Estimates for ideal, clean interfaces

* Pnnm Pd2B(110) on I4/mmm Ba2ZnN2(101): ML-r2SCAN+rVV10 (remark: this method failed a lab check: work of separation) work of separation 1.9 J/m²